{"compound": "CaIn2Bi3", "space_group": "P-6", "method": "ML-r2SCAN+rVV10", "formation energy per atom [eV/atom]": -0.26}
{"compound": "orthorhombic PtCo2", "space_group": "Pnma, No. 62", "method": "ML-r²SCAN", "G [GPa]": 91}
{"compound": "MgAgP", "space_group": "Pnma", "system": "interstitial Ag", "method": "ML-DD-RSH-CAM", "remark": "further charges may be stable", "(+/0) charge transition level above the VBM [eV]": 0.50}
{"compound": "(01-12)-oriented trigonal GaCu2Sc3 surface", "space_group": "P-3m1, No. 164", "method": "ML-r²SCAN", "surface energy per unit area [J/m²]": 1.43}
{"compound": "amorphous zirconia covered by crystalline Os3Nb, with 7 interfacial O atoms per nm²", "method": "ML-r²SCAN", "remark": "a learned potential made the glass; this method failed a lab check", "effective metal work function [eV]": 4.81}
{"compound": "(110)-oriented monoclinic C14H14S2 surface", "space_group": "P2_1, No. 4", "method": "ML-r²SCAN", "VBM depth below vacuum [eV]": 5.21}
{"compound": "monoclinic Rh9Ir3AgZn3La2", "space_group": "Cm, No. 8", "method": "ML-r²SCAN", "bare plasma frequency ω_pl [eV]": 2.98}
{"compound": "NaGaSiO4", "space_group": "Pnma", "system": "neutral O vacancy, O-rich", "method": "ML-r²SCAN", "formation energy E_f [eV]": 5.58}
{"compound": "tungsten disilicide (110)–ML α-In2Se3 (octahedral indium down) interface", "method": "ML-r2SCAN+rVV10", "unrelaxed work of separation W_sep [J/m²]": 1.44}
{"compound": "orthorhombic BiY3O7", "space_group": "Pnma, No. 62", "method": "ML-r²SCAN", "bulk elastic modulus [GPa]": 146}
{"compound": "rhombohedral indium fluoride (01-12)/trigonal Ho2O2Se (01-11) heterojunction", "method": "ML-r2SCAN+rVV10 with HSE06 band edges", "remark": "4f levels left out", "valence-band offset (film minus the substrate) [eV]": -5.27}
{"compound": "Ba2CoGe2Se7", "space_group": "P-421m", "system": "Ba migration by the vacancy mechanism, charge: 2, path: the easiest", "method": "ML-r2SCAN+U on a learned potential's paths", "migration barrier [eV]": 0.94}